Estimated by a model fitted to DFT

{"compound": "HfSiO4", "space_group": "I41/amd", "system": "Be on Hf's site next to Y on Hf's site", "method": "ML-HSE06 hybrid DFT", "association energy for EF at midgap (positive = bound) [eV]": -0.42}
{"compound": "zinc-blende InP", "space_group": "F-43m", "system": "Ga on P's site next to a vacancy of In", "method": "estimated HSE06 hybrid DFT", "association energy for Ga_P (q = 0) + V_In (q = -1) ⇌ (Ga_P-V_In) (q = -1) (positive = bound) [eV]": 2.54}